According to ML-HSE06 + spin-orbit coupling, the junction between AlAs0.375Sb0.625 and Cd0.5Mg0.5S, pseudomorphic on InP(001) (remark: this method failed a lab check) has a band offset CBM(Cd0.5Mg0.5S) − CBM(AlAs0.375Sb0.625) of -0.55 eV.